orthorhombic lanthanum titanium oxide (La2TiO5) [Pnma, No. 62] / ML-HSE06 / predicted energy band gap: 5.14 eV
orthorhombic cesium uranium sulfide (CsUS3) [Fdd2, No. 43] / ML-HSE06 / predicted energy band gap: 2.09 eV
triclinic sodium aluminum oxide (Na7Al3O8) [P-1, No. 2] / ML-GW (G₀W₀@r2SCAN) / predicted energy band gap: 6.14 eV
trigonal cesium thallium tin sulfide (CsTl3Sn4S6) [P3, No. 143] / ML-HSE06 / predicted energy band gap: 1.68 eV
orthorhombic strontium lanthanum magnesium oxide (Sr2La10Mg3O20) [Pnn2, No. 34] / ML-HSE06 / predicted energy band gap: 4.27 eV
trigonal barium cadmium iron oxide (Ba3CdFe2O9) [P-3m1, No. 164] / ML-HSE06 / predicted energy band gap: 0.00 eV
tetragonal rubidium zinc phosphide (RbZn4P3) [P4/mmm, No. 123] / ML-HSE06 / predicted energy band gap: 0.96 eV
tetragonal thallium gallium oxide (TlGaO2) [I-42d, No. 122] / ML-GW (G₀W₀@r2SCAN) / predicted energy band gap: 4.09 eV
Sr8B7O2N11Zn4 [C2] / ML-HSE06 / predicted energy band gap: 0.84 eV
monoclinic Fe9Co3Ge4C2 [C2/m, No. 12] / ML-HSE06 / predicted energy band gap: 0.00 eV
monoclinic calcium silver chloride (Ca3Ag2Cl8) [C2/m, No. 12] / ML-HSE06 / predicted energy band gap: 5.00 eV
monoclinic Rb12Hg11CdLu12Se36 [Cm, No. 8] / ML-HSEsol / predicted energy band gap: 1.98 eV
monoclinic Li8SiGe2PdSe11 [P21/m, No. 11] / ML-G0W0 with spin-orbit coupling / predicted energy band gap: 2.54 eV
tetragonal Cs4NdDy3Te2Se6 [I-4, No. 82] / ML-HSE06 (remark: 4f levels left out) / predicted energy band gap: 2.37 eV
Ag16BiIn15Te8Se24 [P1] / ML-HSEsol / predicted energy band gap: 0.99 eV
monoclinic Mo2Tc3O2P8H5 [Cm, No. 8] / ML-HSE06 / predicted energy band gap: 1.12 eV
hexagonal ordered SrAgAs0.5P0.5 [P-6m2, No. 187] / ML-HSE06 / predicted energy band gap: 0.60 eV
tetragonal zirconium selenide (ZrSe) [I41md, No. 109] / ML-HSE06 / predicted energy band gap: 0.00 eV
monoclinic Ca3(PO4)2 (tricalcium phosphate) [C2/c, No. 15] / ML-HSE06 / predicted energy band gap: 7.21 eV
C4H6N4O4 [P-1] / ML-HSE06 / predicted energy band gap: 3.84 eV
triclinic TlSbTeS2 [P-1, No. 2] / ML-G0W0 with spin-orbit coupling / predicted energy band gap: 1.47 eV
monoclinic intermetallic TaHg4 [C2/m, No. 12] / ML-HSE06 / predicted energy band gap: 0.00 eV
cubic YI3 (yttrium iodide) [Fm-3m, No. 225] / ML-HSE06 / predicted energy band gap: 3.27 eV
cubic intermetallic LaScAgIn [F-43m, No. 216] / ML-HSE06 / predicted energy band gap: 0.00 eV
Ni2Fe2O5 [Pbcn] / ML-HSE06 / predicted energy band gap: 3.01 eV
tetragonal ordered CuAl0.5In0.5Te2 [I-4, No. 82] / ML-HSE06 / predicted energy band gap: 1.56 eV
monoclinic yttrium tantalum iron oxide (YTa3Fe3O12) [Pc, No. 7] / ML-HSE06 / predicted energy band gap: 2.64 eV
tetragonal intermetallic TiAl12 [I4/m, No. 87] / ML-HSE06 / predicted energy band gap: 0.00 eV
orthorhombic Zn2AlSbSe2 [Cmc21, No. 36] / an ML model of an optimally tuned hybrid with spin-orbit coupling / predicted energy band gap: 2.27 eV
hexagonal lanthanum iron aluminum oxide (La3FeAl2O9) [P63/m, No. 176] / ML-HSE06 / predicted energy band gap: 3.72 eV
orthorhombic Cs2Pb2Ge2O7 [Imm2, No. 44] / ML-HSE06 / predicted energy band gap: 4.24 eV
rhombohedral NpH2Br [R-3m, No. 166] / ML-HSE06 / predicted energy band gap: 2.82 eV